Predictions of a model fitted to DFT (not first-principles results):

Formula  Method  Remark  Energy of formation [eV atom⁻¹]
amorphous Ga12Se88  ML-r2SCAN+D3  a learned potential made the glass  -0.09
amorphous titanium silicon oxynitride (Si/(Ti+Si) = 0.3, N/(N+O) = 0.37)  ML-r²SCAN  a learned potential made the glass  -2.15
amorphous lanthanum tellurium oxynitride (Te/(La+Te) = 0.46, N/(N+O) = 0.36)  ML-r²SCAN  a learned potential made the glass  -1.94
amorphous As29Si8Se40S23  ML-r2SCAN+D3  a learned potential made the glass  -0.15
amorphous Al0.57La0.36Si0.07O1.535  ML-r²SCAN  a learned potential made the glass  -3.35
amorphous Si0.47Al0.39Y0.14O1.735  ML-r²SCAN  a learned potential made the glass  -3.11
amorphous Ge0.51Ta0.33Mg0.12Ti0.04O2.045  ML-r²SCAN  a learned potential made the glass  -2.52
amorphous Sb13Ge15Si7Se65  ML-r2SCAN+D3  a learned potential made the glass  -0.23
amorphous Ga0.11Ge0.04As0.11Se0.64S0.1  ML-r2SCAN+D3  a learned potential made the glass  -0.16
amorphous Mg0.12Ge0.19As0.18Se0.51  ML-r2SCAN+D3  a learned potential made the glass  -0.33
melt-quenched amorphous 49.7SiO₂-42.6SrO-6.1TiO₂-1.5Ta₂O₅ (mol%)  ML-r²SCAN  a learned potential made the glass  -3.15
amorphous Si57Y23Al20 oxide  ML-r²SCAN  a learned potential made the glass  -3.16
amorphous Si0.55La0.45O1.775  ML-r²SCAN  a learned potential made the glass  -3.32
amorphous Si0.09As0.2Sb0.22Te0.08S0.41  ML-r2SCAN+D3  a learned potential made the glass  -0.20
amorphous Si0.52Sr0.41Mg0.07O1.52  ML-r²SCAN  a learned potential made the glass  -3.12
amorphous titanium silicon tantalum oxynitride (Si/(Ti+Si+Ta) = 0.25, Ta/(Ti+Si+Ta) = 0.11, N/(N+O) = 0.3)  ML-r²SCAN  a learned potential made the glass  -2.28
amorphous Si0.37Te0.63  ML-r2SCAN+D3  a learned potential made the glass  0.01
amorphous Mg0.38Si0.35Ti0.27O1.62  ML-r²SCAN  a learned potential made the glass  -2.98
amorphous silicon magnesium oxynitride (Mg/(Si+Mg) = 0.13, N/(N+O) = 0.32)  ML-r²SCAN  a learned potential made the glass  -2.23
amorphous As33Ge12Si5Te50  ML-r2SCAN+D3  a learned potential made the glass  0.09
amorphous Ge0.18Sb0.05Te0.77  ML-r2SCAN+D3  a learned potential made the glass  0.07
amorphous Ga15Si10S42Te33  ML-r2SCAN+D3  a learned potential made the glass  -0.37
amorphous As–Se (10 at.% As and 90 at.% Se)  ML-r2SCAN+D3  a learned potential made the glass  0.07
amorphous tantalum silicon oxynitride (Si/(Ta+Si) = 0.32, N/(N+O) = 0.11)  ML-r²SCAN  a learned potential made the glass  -2.68